Machine-learning estimates, not calculations

crystal  method  remark  ideal work of separation [J/m2]
Fm-3m NdSe(100)/Cmcm TaB(001)  ML-predicted r2SCAN+rVV10  -  2.43
Pm-3m PrHg(110)/I-4 Ni$_3$P(110)  ML-predicted r2SCAN+rVV10  -  2.5
R-3m PtTe(0001)/Pm-3m TiIr$_3$(110)  ML-predicted r2SCAN+rVV10  -  2.39
Fm-3m Fe$_3$Si(110)/Fm-3m TiN(100)  ML-predicted r2SCAN+rVV10  -  2.43
P4/nmm InBi(001)/I4/mmm NbPd$_3$(001)  ML-predicted r2SCAN+rVV10  -  2.27
Fm-3m Ca(111)/Pbcn Mo$_2$C(101)  ML-predicted r2SCAN+rVV10  -  2.44
P6$_3$/mmc Ru(0001)/F-43m CdTe(110)  ML-predicted r2SCAN+rVV10  this method failed a lab check: work of separation  1.61
Pm-3m LaPd$_3$(111)/4H SiC(0001)A  ML-predicted r2SCAN+rVV10  this method failed a lab check: work of separation  4.07
Im-3m Na(110) on F-43m CdS(110)  ML-predicted r2SCAN+rVV10  this method failed a lab check: work of separation  0.9
Pm-3m TiTc(100)/Fm-3m LiH(100)  ML-predicted r2SCAN+rVV10  this method failed a lab check: work of separation  1.45
P-6m2 MoP(10-10)/P6$_3$/mmc BaAgP(10-10)  ML-predicted r2SCAN+rVV10  this method failed a lab check: work of separation  1.1
Fm-3m TaC(100)/C2/m Sr$_2$Ru$_3$O$_{10}$(10-1)  ML-predicted r2SCAN+rVV10  -  2.79
P6$_3$/mmc LiO(0001)/Immm Rb$_2$PtS$_2$(011)  ML-predicted r2SCAN+rVV10  -  0.8
P4$_2$/mnm IrO$_2$(101)/Fm-3m InTe(100)  ML-predicted r2SCAN+rVV10  -  1.39
W(110) bonded to matlockite-type BiOCl(001)  ML-predicted r2SCAN+rVV10  this method failed a lab check: a work of adhesion's change between two substrates  0.6
Fm-3m ZrB$_{12}$(100)/Fm-3m CaO(100)  ML-predicted r2SCAN+rVV10  this method failed a lab check: work of separation  1.28